Estimated by a model fitted to DFT

Crystal, Space group, Case, Functional, Remark, Result
monoclinic HfO2, -, single Re atom replacing Hf in the first coordination shell of one Sn atom in place of a host Hf atom, ML-estimated HSE06, -, "complex binding energy, Re_Hf(+2) + Sn_Hf(0) → Re_Hf–Sn_Hf(+2) 0.12 eV"
silicon, -, F on Si moving with a neighbouring V_Si with charge +1, estimated r2SCAN, -, migration barrier 2.43 eV
baddeleyite (ZrO2), -, Nb on Zr's site next to interstitial Cl, ML-estimated HSE06, shallow levels aren't counted, charge transition level (+2/+1) below the conduction band minimum 3.04 eV
bixbyite In2O3, Ia-3, nearest-neighbor pair of Sn on the In site and Li replacing an In atom, ML-HSE06, -, binding energy of the -1 complex 0.87 eV
low quartz (SiO2), -, nearest-neighbour pair of one Al atom in place of a host Si atom and a single Si interstitial, ML-estimated HSE06, shallow levels aren't counted, +2/+1 level relative to the VBM 0.17 eV
beta-SiC, -, Ge on Si's site next to interstitial F, ML-estimated HSE06, shallow levels aren't counted, ε(+1/-1) above the valence band maximum 0.78 eV
ZB GaAs, -, P replacing a Ga atom beside substitutional O on the As sublattice, estimated HSE06, -, fixed-charge binding energy for O_As(+1) + P_Ga(0) → O_As–P_Ga(+1) 1.79 eV
HfZrO4, Pc, "substitutional lithium on the zirconium sublattice beside a Li_Zr substitution, an ordered alloy", ML-estimated HSE06, -, binding energy (positive if they attract) (Li_Zr(-1) + Li_Zr(0) → Li_Zr–Li_Zr(-1)) 1.61 eV
monoclinic Ga2O3, -, Mo on Ga's site next to Sb on Ga's site, ML-predicted HSE06, -, "complex binding energy, Mo_Ga(0) + Sb_Ga(0) → Mo_Ga–Sb_Ga(0) 0.08 eV"
zircon-type HfSiO4, -, nearest-neighbor pair of Se replacing an O atom and Ni in place of one Hf atom, ML-estimated HSE06, -, binding energy associated with Ni_Hf(0) + Se_O(+2) → Ni_Hf–Se_O(+2) 2.9 eV
bixbyite Y2O3, -, W_Y-C_i pair, ML-predicted HSE06, -, binding energy for W_Y(-1) + C_i(-2) → W_Y–C_i(-3) 1.27 eV
wurtzite AlN, -, 1NN complex of the As-on-N substitution with one Mg atom in place of a host Al atom, ML-estimated HSE06, -, "energy lowering upon pairing, As_N(+3) + Mg_Al(0) → As_N–Mg_Al(+3) 2.3 eV"
alpha-GaN, -, interstitial N atom next to a single Be interstitial, estimated HSE06, -, association energy for Be_i(+2) + N_i(+1) → Be_i–N_i(+3) -0.85 eV
zinc-blende SiGe, -, "complex of O replacing a Ge atom and interstitial Co, an ordered alloy", estimated HSE06, shallow levels aren't counted, transition level above valence band (0/-1) 0.63 eV
bulk hexagonal BN, -, Zn replacing a B atom beside Cl replacing a N atom, ML-estimated HSE06, -, "energy lowering upon pairing, Cl_N(+1) + Zn_B(-1) → Cl_N–Zn_B(0) 2.3 eV"
C, Fd-3m, substitutional boron on the carbon sublattice next to a K_C substitution, estimated HSE06, shallow levels aren't counted, CBM-referenced depth of ε(-2/-3) 0.91 eV